Compound  Symmetry  Theory  Formation energy [eV per atom]
Sr2ZnMoO6  Fm-3m  ML-PBE0  -2.42